Neural-network predictions for possibly hypothetical materials

| compound | symmetry | system | functional | remark | result |
|---|---|---|---|---|---|
| NbTi2N3 | P-3m1 | (10-12) facet | ML-DFT-r2SCAN | - | surface energy γ 1.40 J m-2 |
| Cu3CrSr6N7 | I4/mmm | (101) facet, from the bulk band edges | ML-DFT-r2SCAN | - | valence band maximum below the vacuum level 2.19 eV |
| Rh(001) on ZrO2(101) (tetragonal zirconia structure) | - | - | ML-r2SCAN+rVV10 | this method failed a lab check | interfacial work of separation 1.71 J m-2 |
| Mg6GeAsSN | Cmm2 | - | ML-DFT-r2SCAN | - | formation enthalpy -0.82 eV/atom |
| tetragonal BaHCl(001)/monoclinic GdTaO4(11-1) junction | - | - | ML-r2SCAN+rVV10 | this method failed a lab check | interfacial work of separation 0.60 J m-2 |
| K2BaRaB6O12 | P-1 | - | ML-DFT-r2SCAN | - | static dielectric constant κ 6.9 |
| amorphous S-Sb-Se (35 at.% Sb and 10 at.% Se, balance S) | - | - | ML-DFT-r2SCAN | a learned potential made the glass | static dielectric constant ε0 20.9 |
| tetragonal Zn3P2(100)/tetragonal SnO2(110) junction, coincidence cell 2 | - | - | ML-r2SCAN+rVV10 | this method failed a lab check | interfacial work of separation 1.33 J m-2 |